ML-r²SCAN+rVV10 gives amorphous silicon boron aluminum magnesium oxide (Si<sub>0.82</sub>B<sub>0.06</sub>Al<sub>0.07</sub>Mg<sub>0.05</sub>O<sub>1.885</sub>) (remark: a learned potential made the glass) a Young's modulus E of 67 GPa. ML-r²SCAN+rVV10 gives Zn<sub>8</sub>Sn<sub>9</sub>Sb<sub>4</sub>Te<sub>16</sub> [P4<sub>2</sub>/nmc, #137] a plasma frequency ω<sub>p</sub> of 0.81 eV. ML-r²SCAN+rVV10 predicts that Sc3AgPt4 [C2/m] has an estimated E<sub>gap</sub> of 0.00 eV. ML-r²SCAN+rVV10 gives the (151) surface of MoF4 [Fdd2] an E<sub>surf</sub> of 0.43 J/m2. an ML model of the study of adsorption in HSE06+D4 (starting from r²SCAN's structures) predicts that a (1 2 2)-oriented CaYGaGe surface [Amm2, #38] has a H<sub>2</sub>O adsorption energy (HSE06+D4) of -0.97 eV. ML-r²SCAN with HSE06 band edges gives C<sub>O</sub> in NaZnPO<sub>4</sub> [P2<sub>1</sub>/c, #14] (remark: further charges may be stable) a (0/−1) thermodynamic transition level above the valence band edge of 4.08 eV. ML-DFT (r2SCAN) predicts that amorphous Sn53Ta39Nb8 oxide (remark: a learned potential made the glass) has a DC dielectric constant of 16.2. ML-r²SCAN+rVV10 gives amorphous Sb13Ge28Se59 (remark: a learned potential made the glass) a formation energy per atom of -0.17 eV per atom.